Calculated results with some random noise added

silicon, S_Si–Au_Si complex
functional: approximate hybrid DFT (HSE06)
binding energy (positive if they attract) (Au_Si(0) + S_Si(+1) → Au_Si–S_Si(+1)): 1.66 eV

4H-silicon carbide, H_i–Cl_C complex
functional: approximate hybrid DFT (HSE06)
binding energy (positive if they attract) (Cl_C(+3) + H_i(-1) → Cl_C–H_i(+2)): 2.64 eV

α-alumina, Mg_Al–Ca_Al complex
functional: approximate hybrid DFT (HSE06)
remark: the host may rearrange around Ca_Al–Mg_Al(+1)
transition level above valence band (+1/0): 0.55 eV

monoclinic hafnium oxide (space group P21/c), F_i–Ca_Hf complex
functional: approximate hybrid DFT (HSE06)
remark: Ca_Hf–F_i(-1) can rearrange into a lower defect; the host may rearrange around Ca_Hf–F_i(-1); Ca_Hf–F_i can rearrange into a lower defect; the host may rearrange around Ca_Hf(0); the host may rearrange around F_i(0); F_i can rearrange into a lower defect
binding energy (positive if they attract) (between neutral defects): 0.43 eV

alpha-quartz silica, Va_Si–Zr_Si complex
functional: approximate hybrid DFT (HSE06)
remark: Zr_Si–v_Si(-2) can rearrange into a lower defect; Zr_Si–v_Si(-2) may not be converged; Zr_Si–v_Si can rearrange into a lower defect; the host may rearrange around v_Si(-2)
binding energy (positive if they attract) (Zr_Si(0) + v_Si(-2) → Zr_Si–v_Si(-2)): 2.42 eV

aluminum nitride, O_N–Hf_Al complex
functional: approximate hybrid DFT (HSE06)
binding energy (positive if they attract) (Hf_Al(0) + O_N(-1) → Hf_Al–O_N(-1)): 1.85 eV

rhombohedral lanthanum aluminate (space group R-3c), Sr_La–Sr_La complex
functional: approximate hybrid DFT (HSE06)
remark: the host may rearrange around Sr_La–Sr_La(+1)
binding energy (positive if they attract) (Sr_La(0) + Sr_La(+1) → Sr_La–Sr_La(+1)): 0.01 eV

TiO2 (space group I41/amd), Si migration by the interstitial mechanism, anatase, charge +4
functional: approximate hybrid DFT (HSE06)
migration barrier (in all three dimensions): 1.84 eV

gallium nitride, Va_Ga–Cd_Ga complex
functional: approximate hybrid DFT (HSE06)
remark: Cd_Ga–v_Ga can rearrange into a lower defect
binding energy (positive if they attract) (Cd_Ga(-1) + v_Ga(-2) → Cd_Ga–v_Ga(-3)): -0.4 eV

IGZO (space group P2/m), F_i–N_O complex, ordered arrangement of the alloy atoms
functional: approximate hybrid DFT (HSE06)
remark: N_O–F_i(+2) can rearrange into a lower defect; N_O–F_i(+1) can rearrange into a lower defect; the host may rearrange around N_O–F_i(+1); N_O–F_i can rearrange into a lower defect
transition level below conduction band (+2/+1): 2.89 eV

monoclinic ZrO2 (space group P21/c), C on O's site next to F on O's site
functional: approximate hybrid DFT (HSE06)
binding energy (positive if they attract) (C_O(-2) + F_O(+1) → C_O–F_O(-1)): 0.42 eV

zinc-blende GaAs (space group F-43m), Sn on Ga's site next to Zn on Ga's site
functional: approximate hybrid DFT (HSE06)
binding energy (positive if they attract) (between neutral defects): 1.28 eV